# Predictions of a model fitted to DFT for possibly hypothetical materials (not first-principles results)

[ML-r²SCAN] V4Cr2Mn3 (P-3m1), (0001) surface: E_vac − EF = 3.88 eV
[ML-HSE06] tetragonal SbNbF6 (I4/mmm, No. 139): electronic dielectric constant = 2.55